Estimates for ideal, clean interfaces

With ML-estimated r2SCAN+rVV10, we obtain for BaTe2(100) [I4/mcm] on an Ag2BaS2(0001) [P-3m1] substrate a W_sep of 0.71 J/m².
Calculations on MgCu2(111) [Fd-3m] on a WS2(0001) [P6_3/mmc] substrate with ML-estimated r2SCAN+rVV10 (remark: this method failed a lab check: work of separation) yield a W_sep of 0.84 J/m².
With ML-estimated r2SCAN+rVV10, we obtain for YCrO3(001) [Pnma] on a PtO2(100) [Pnnm] substrate a W_sep of 3.36 J/m².
Calculations on MoP(0001) [P-6m2] on an YCu5(11-21) [P6/mmm] substrate with ML-estimated r2SCAN+rVV10 yield a W_sep of 3.76 J/m².
With ML-estimated r2SCAN+rVV10, we obtain for NiGe(101) [Pnma] on a RbDyO2(10-14) [R-3m] substrate (remark: this method failed a lab check: work of separation) a W_sep of 1.41 J/m².
Calculations on VTc(111) [Pm-3m] on a Bi2Ir2O7(111) [Fd-3m] substrate with ML-estimated r2SCAN+rVV10 yield a W_sep of 3.79 J/m².
Calculations on Fd-3m PrMg2(100) on Fd-3m Ti2C(100) with ML-estimated r2SCAN+rVV10 yield a W_sep of 2.4 J/m².
Calculations on Ta5N6(0001) [P6_3/mcm] on a SrAgP(0001) [P6_3/mmc] substrate with ML-estimated r2SCAN+rVV10 (remark: this method failed a lab check: work of separation) yield a W_sep of 2.37 J/m².
Calculations on Co2MnSi(110) [Fm-3m] on an Al(110) [Fm-3m] substrate with ML-estimated r2SCAN+rVV10 yield a W_sep of 3.47 J/m².
Calculations on Pm-3m YAg(100) on I4/mcm Co2B(110) with ML-estimated r2SCAN+rVV10 yield a W_sep of 4.78 J/m².
With ML-estimated r2SCAN+rVV10, we obtain for Pd(111) [Fm-3m] on a Na(110) [Im-3m] substrate a W_sep of 1.97 J/m².
With ML-estimated r2SCAN+rVV10, we obtain for Ag(111) on GeO2(110) (rutile structure) (remark: this method failed a lab check: a work of adhesion's change between two substrates) a W_sep of 0.86 J/m².